The numbers that follow are not calculations or measurements: all are machine-learned estimates of what the specified method would give. Some random noise has been added.

The short answer is that the ML-HSE06 binding energy (positive if they attract) (between neutral defects) for Bi on O's site next to interstitial N in Cu2O (Pn-3m) is about 1.75 eV.
As for the vacancy-B pair (V<sub>Cd</sub>–B<sub>i</sub>) in zinc blende CdTe (F-43m), the pairing energy (neutral pair from neutral constituents, energy cost of separating the pair) with ML-HSE06 comes out at about 3.01 eV.
Property: complex binding energy for neutral defects (positive if bound); system: a La–vacancy defect pair (La_B–v_N) in c-BN; ML-HSE06 value: 6.3 eV.
As for the vacancy–Co complex (Va_O–Co_Zn) in InGaZnO4 (indium gallium zinc oxide) (P2/m, No. 10, ordered alloy phase), the E_b (neutral pair from neutral constituents, positive if bound) with ML-HSE06 comes out at 0.1 eV.
The ML-HSE06 value of the binding energy Eb (energy cost of separating the pair) for neutral pair from neutral constituents for La on Ti's site next to Sc on Ti's site in anatase TiO2 (I41/amd) is 0.13 eV.
With the ML-HSE06 functional, the complex binding energy for neutral defects (> 0 is attractive) for the (Se$_\text{P}$–F$_\text{i}$) defect complex in GaP works out to 2.3 eV.
ML-HSE06 puts the binding energy (positive if they attract) (between neutral defects) for Pd on Si's site next to Te on O's site in α-quartz SiO2 (P3221) at 4.1 eV.
This section concerns a boron–chromium defect pair (B_La–Cr_i) in rhombohedral AlLaO3 (No. 167), whose binding energy (positive if they attract) (between neutral defects) in ML-HSE06 is about 4.12 eV.
Property: binding energy (neutral defects, energy cost of separating the pair); system: the lithium-nitrogen pair (Li(Al)–N(O)) in rhombohedral lanthanum aluminate (No. 167); ML-HSE06 value: -0.30 eV.
Checked the ML-HSE06 binding energy Eb for neutral pair from neutral constituents (isolated defects minus complex) for Se on Sb's site next to W on Ga's site in zinc-blende GaSb (F-43m) and got 0.5 eV.
Evaluating the binding energy Eb (neutral pair from neutral constituents, positive = bound) for the Al_i–Te_O pair in monoclinic zirconium(IV) oxide with ML-HSE06 gives -0.4 eV.
The ML-HSE06 prediction for the pair binding energy for neutral defects (energy released on pairing) of a vacancy of As next to interstitial N in zinc-blende AlAs (F-43m) is 5.1 eV.
Within ML-HSE06, the binding energy of the complex (neutral defects, positive = bound) for In on Zr's site next to interstitial Cl in monoclinic ZrO2 (P21/c) comes to 0.6 eV.
